Surrogate-model predictions

P4/mmm CoPt(100) on Pnnm Pd2B(010)
functional: surrogate r²SCAN+rVV10
W_sep: 3.77 J/m^2

P4/mbm Mo3B2(100) on P6/mmm ScB2(10-11)
functional: surrogate r²SCAN+rVV10
W_sep: 3.98 J/m^2